A fitted model's guesses (not calculations)

| crystal | symmetry | case | theory | remark | result |
|---|---|---|---|---|---|
| Ti2NbGa5 | I4/mmm | - | ML-DFT (r2SCAN) | - | bare plasma frequency ω_pl 4.07 eV |
| Na2Ga2Te3 | C2/m | - | ML-GW (G₀W₀@r2SCAN) | - | estimated VBM–CBM gap 2.12 eV |
| V3Pd on amorphous HfO2 | - | - | ML-DFT (r2SCAN) | a learned potential made the glass; this method failed a lab check | effective workfunction Φ_eff 3.93 eV |
| ZnTaO3F | P-1 | Mn on Zn's site, in the growth that favours it most | ML-r2SCAN with HSE06 band edges | further charges may be stable | defect formation enthalpy with the Fermi energy at midgap 0.11 eV |
| MgZnSeS | R3m | Al substituting for Mg | ML-hybrid DFT (HSE06) | further charges may be stable | (+/0) charge transition level above the VBM 3.01 eV |
| a-Si0.44Al0.34Ta0.22O1.534N0.271 | - | - | an ML model of a learned potential | - | mass density ρ_m 3.84 g cm⁻³ |
| Na2AgF4 (12-1) surface | C2 | from the bulk band edges | ML-r2SCAN+rVV10 | - | E_vac − E_VBM 6.41 eV |
| YNb2O5N | P2_1/c | Nb self-interstitial, in the growth that favours it most | ML-r2SCAN with HSE06 band edges | further charges may be stable | defect formation enthalpy with the Fermi energy at midgap 0.45 eV |
| amorphous As42Se58 | - | - | ML-r2SCAN+D3 | a learned potential made the glass | estimated E_g excluding tail states 1.68 eV |
| amorphous Hf46Y23Mg16Al15 oxide | - | - | ML-r2SCAN+rVV10 | a learned potential made the glass | material density 6.94 g cm⁻³ |
| monolayer WSSe (S side down) on NiAl(110) | - | - | ML-r2SCAN+rVV10 with HSE06 band edges | this method failed a lab check | E_c − E_F at the interface 0.56 eV |
| a-(SnO2)0.582(Al2O3)0.227(Ga2O3)0.191 | - | - | ML-r2SCAN+rVV10 | a learned potential made the glass | tensile modulus 140 GPa |